SrTiN2 (Pmmn), Sr and Ti on each other's sites, charge: 0; ML-r2SCAN meta-GGA; site-exchange energy for two neighboring atoms: 4.00 eV